# ML estimates (not first-principles results)

At the ML-r2SCAN+rVV10 level, a-Nb₀.₈₅Al₀.₁₁Zr₀.₀₄O₂.₃₇ (remark: a learned potential made the glass) shows a dens. of 4.13 g/cm³.
At the ML-r2SCAN+rVV10 level, a-Ge₀.₁₄Sb₀.₁Se₀.₇₆ (remark: a learned potential made the glass) shows a dens. of 4.45 g/cm³.
At the ML-r2SCAN+rVV10 level, amorphous silicon aluminum oxynitride (Al/(Si+Al) = 0.3, N/(N+O) = 0.44) (remark: a learned potential made the glass) shows a dens. of 2.85 g/cm³.
According to ML-r2SCAN+rVV10, amorphous Ta14In19S67 (remark: a learned potential made the glass) has a dens. of 4.92 g/cm³.
At the ML-r2SCAN+rVV10 level, amorphous Zr67Cu33 oxide (remark: a learned potential made the glass) shows a dens. of 5.59 g/cm³.
According to ML-r2SCAN+rVV10, amorphous Nb43Hf29Y28 oxide (remark: a learned potential made the glass) has a dens. of 6.16 g/cm³.
At the ML-r2SCAN+rVV10 level, amorphous Si34Ge19In11Te36 (remark: a learned potential made the glass) shows a dens. of 4.78 g/cm³.
At the ML-r2SCAN+rVV10 level, a-La₀.₇₈Bi₀.₁₄Nb₀.₀₈O₁.₅₈ (remark: a learned potential made the glass) shows a dens. of 6.47 g/cm³.
According to ML-DFT (r2SCAN), Fe₀.₆₉Cr₀.₁₅B₀.₁₆ metallic glass (remark: a learned potential made the glass) has a dens. of 7.24 g/cm³.
According to ML-r2SCAN+rVV10, amorphous silicon boron zirconium oxynitride (B/(Si+B+Zr) = 0.31, Zr/(Si+B+Zr) = 0.07, N/(N+O) = 0.34) (remark: a learned potential made the glass) has a dens. of 2.59 g/cm³.
At the ML-r2SCAN+rVV10 level, a-Zr₀.₆₂Ti₀.₂₅Si₀.₁₃O₂ (remark: a learned potential made the glass) shows a dens. of 4.72 g/cm³.
According to ML-DFT (r2SCAN), a-Cu₀.₄₈Ti₀.₁₄N₀.₃₈ (remark: a learned potential made the glass) has a dens. of 5.74 g/cm³.
At the ML-r2SCAN+rVV10 level, amorphous Ga87Hf13 oxide (remark: a learned potential made the glass) shows a dens. of 5.91 g/cm³.
According to ML-DFT (r2SCAN), W₀.₆Co₀.₁₉B₀.₂₁ metallic glass (remark: a learned potential made the glass) has a dens. of 15.95 g/cm³.
At the ML-r2SCAN+rVV10 level, a-Ga₀.₀₉Ge₀.₁₉Te₀.₇₂ (remark: a learned potential made the glass) shows a dens. of 5.41 g/cm³.
At the ML-r2SCAN+rVV10 level, a-Hf₀.₅₇Ti₀.₃₂Ca₀.₁₁O₁.₈₉ (remark: a learned potential made the glass) shows a dens. of 7.13 g/cm³.
At the ML-r2SCAN+rVV10 level, a-Ge₀.₂₂Se₀.₇₈ (remark: a learned potential made the glass) shows a dens. of 4.15 g/cm³.
At the ML-DFT (r2SCAN) level, amorphous Fe45Co34B18Sn3 (remark: a learned potential made the glass) shows a dens. of 7.86 g/cm³.
According to ML-DFT (r2SCAN), a-Ca₀.₅₄Ir₀.₀₃Si₀.₁₈B₀.₂₅ (remark: a learned potential made the glass) has a dens. of 2.27 g/cm³.
At the ML-r2SCAN+rVV10 level, amorphous Y41Hf40Ta13La6 oxide (remark: a learned potential made the glass) shows a dens. of 7.46 g/cm³.
At the ML-r2SCAN+rVV10 level, amorphous silicon bismuth titanium phosphorus oxynitride (Bi/(Si+Bi+Ti+P) = 0.28, Ti/(Si+Bi+Ti+P) = 0.24, P/(Si+Bi+Ti+P) = 0.2, N/(N+O) = 0.5) (remark: a learned potential made the glass) shows a dens. of 4.94 g/cm³.
At the ML-DFT (r2SCAN) level, Co₀.₆₄Hf₀.₂₁Y₀.₀₅B₀.₁ metallic glass (remark: a learned potential made the glass) shows a dens. of 10.16 g/cm³.
At the ML-r2SCAN+rVV10 level, a-Y₀.₇₈Si₀.₂₂O₁.₆₁ (remark: a learned potential made the glass) shows a dens. of 4.69 g/cm³.
According to ML-r2SCAN+rVV10, amorphous In84Ti13Si3 oxide (remark: a learned potential made the glass) has a dens. of 6.43 g/cm³.
According to ML-r2SCAN+rVV10, a-Ge₀.₃₈Se₀.₁₈S₀.₄₄ (remark: a learned potential made the glass) has a dens. of 3.43 g/cm³.
At the ML-r2SCAN+rVV10 level, a-Nb₀.₈₈Si₀.₁₂O₂.₄₄ (remark: a learned potential made the glass) shows a dens. of 3.88 g/cm³.
According to ML-r2SCAN+rVV10, amorphous Hf51Ti40K9 oxynitride with 50% N (remark: a learned potential made the glass) has a dens. of 7.23 g/cm³.
At the ML-r2SCAN+rVV10 level, amorphous strontium hafnium oxynitride (Hf/(Sr+Hf) = 0.19, N/(N+O) = 0.32) (remark: a learned potential made the glass) shows a dens. of 5.23 g/cm³.
At the ML-r2SCAN+rVV10 level, a-Ga₀.₄₈Si₀.₁₃Te₀.₂S₀.₁₉ (remark: a learned potential made the glass) shows a dens. of 4.55 g/cm³.
At the ML-r2SCAN+rVV10 level, a-Hf₀.₆₃Zr₀.₂₆Al₀.₁₁O₁.₉₄ (remark: a learned potential made the glass) shows a dens. of 7.92 g/cm³.
At the ML-r2SCAN+rVV10 level, amorphous Si76Hf15B9 oxynitride with 42% N (remark: a learned potential made the glass) shows a dens. of 3.67 g/cm³.
At the ML-DFT (r2SCAN) level, Zr₀.₆₁Ti₀.₂₁Cu₀.₁₈ metallic glass (remark: a learned potential made the glass) shows a dens. of 6.43 g/cm³.